I41/amd YSi2(001) on R-3m CuGaO2(01-12) by ML-r²SCAN+rVV10 with HSE06 band edges (remark: this method failed a lab check) -> n-SBH 0.74 eV